Surrogate-model predictions

Crystal & Functional & Remark & Interfacial work of separation [J m⁻²] \\
\hline
Fd-3m TiW(110) [bcc (110)] on Pm-3m CoAl(110) & ML-estimated r²SCAN+rVV10 & - & 4.8 \\
monoclinic CaGa4O7(100) with a CsCl-type NdHg(111) overlayer & ML-estimated r²SCAN+rVV10 & this method failed a lab check: work of separation & 2.7 \\
β-TeO3(01-12) with a hexagonal Nb2GaC(0001) overlayer & ML-estimated r²SCAN+rVV10 & this method failed a lab check: work of separation & 8.3 \\
P21/c Pd7Se2(001) on Fm-3m Th(100) & ML-estimated r²SCAN+rVV10 & - & 4.1 \\
orthorhombic Sr2Sn(100) with a CsCl-type YbIn(100) overlayer & ML-estimated r²SCAN+rVV10 & this method failed a lab check: work of separation & 1.7 \\
orthorhombic Ru4Si3(001) with a hexagonal Sm(0001) overlayer & ML-estimated r²SCAN+rVV10 & - & 3.8 \\
Pm-3m LaPd3(110) on Fm-3m HfN(100) & ML-estimated r²SCAN+rVV10 & - & 2.6 \\
Pnnm PtGe2(110) on Fm-3m NaI(100) & ML-estimated r²SCAN+rVV10 & this method failed a lab check: work of separation & 0.2 \\
zinc-blende ZnTe(110) with a Pu2C3-type Y2C3(110) overlayer & ML-estimated r²SCAN+rVV10 & this method failed a lab check: work of separation & 1.4 \\
Ru(0001)/Ti-terminated Ti2GaC(0001) stack & ML-estimated r²SCAN+rVV10 & this method has passed no lab check, and failed one on pairs that react & 5.6 \\
monoclinic Ta2Se3(10-1) with a tetragonal Nb5Se4(100) overlayer & ML-estimated r²SCAN+rVV10 & - & 0.6 \\
P63/mmc SrAgP(10-10) on Pca21 PtGeSe(010) & ML-estimated r²SCAN+rVV10 & - & 0.9 \\
tetragonal BaSrTi2O6(110) [perovskite (100)] with a cubic SrTiO3(100) overlayer & ML-estimated r²SCAN+rVV10 & - & 2.9 \\
cubic ZrRu(111) with a cubic MgAg(100) overlayer & ML-estimated r²SCAN+rVV10 & - & 3 \\
P-3m1 Nd2O2Se(0001) on P-3m1 MgAl2C2(0001) & ML-estimated r²SCAN+rVV10 & - & 1.1 \\
tetragonal Si3Ge(210) [diamond structure (310)] with a tetragonal CdSnP2(110) overlayer & ML-estimated r²SCAN+rVV10 & - & 2 \\
tetragonal Sr4As2O(101) with a trigonal CaMg2As2(0001) overlayer & ML-estimated r²SCAN+rVV10 & - & 0.8 \\
cubic Nb3Sn(100) with an orthorhombic FeAl3Si2(001) overlayer & ML-estimated r²SCAN+rVV10 & - & 3.6 \\
tetragonal CuBSe2(103) with a trigonal Ti6O(10-10) overlayer & ML-estimated r²SCAN+rVV10 & this method failed a lab check: work of separation & 3.3 \\
Y(0001)/C54-type TiSi2(001) stack & ML-estimated r²SCAN+rVV10 & this method has passed no lab check, and failed one on pairs that react & 2.9 \\
cubic KCl(100) with a β′-TaRu(101) overlayer & ML-estimated r²SCAN+rVV10 & this method failed a lab check: work of separation & 0.7 \\
Pmn21 WTe2(001) on Pm-3m TmIn3(110) & ML-estimated r²SCAN+rVV10 & - & 0.8 \\
rhombohedral IrF3(01-12) with a tetragonal Hf3Ge(110) overlayer & ML-estimated r²SCAN+rVV10 & this method failed a lab check: work of separation & 4.1 \\
rhombohedral BaTiO3(11-20) with a cubic SrHg(111) overlayer & ML-estimated r²SCAN+rVV10 & this method failed a lab check: work of separation & 1.1 \\
cubic BP(111)B with a hexagonal GaS(0001) overlayer & ML-estimated r²SCAN+rVV10 & - & 0.2 \\
tetragonal BaS3(100) with an α-Pt2Si(101) overlayer & ML-estimated r²SCAN+rVV10 & this method failed a lab check: work of separation & 1.2 \\
hexagonal Ru(0001) with a CaCu5-type YCo5(0001) overlayer & ML-estimated r²SCAN+rVV10 & - & 4.4 \\
monoclinic ScTaO4(110) with a cubic V3Sn(100) overlayer & ML-estimated r²SCAN+rVV10 & this method failed a lab check: work of separation & 1.9 \\
tetragonal Co2B(110) with a hexagonal Mg(0001) overlayer & ML-estimated r²SCAN+rVV10 & - & 3 \\
orthorhombic Co2Si(001) with a WC-type MoP(10-10) overlayer & ML-estimated r²SCAN+rVV10 & - & 3.1 \\
hexagonal NiSb(10-10) with a cubic ZrN(100) overlayer & ML-estimated r²SCAN+rVV10 & - & 1.4 \\
TiO2(110) [P42/mnm] with a rhombohedral CaCN2(01-12) overlayer & ML-estimated r²SCAN+rVV10 & - & 0.7 \\